Ga4NiPdSc2 in R3, #146 / ML-r2SCAN meta-GGA / imaginary relative permittivity (2nk) at 633 nm: 21.1
ClH5O2Zn in C2/c, #15 / ML-r2SCAN+rVV10 / bulk modulus −V(∂P/∂V): 22 GPa
BiF6GaMg in P312, #149 / ML-r2SCAN meta-GGA / maximum thickness-shear electromechanical coupling coefficient k²: 8.1 %
CaF6Si in Fm-3m, #225 / ML-r2SCAN shifted to the HSE06 gap / ideal solar cell efficiency for a 0.5 μm thick absorber with direct absorption only: 0.0 %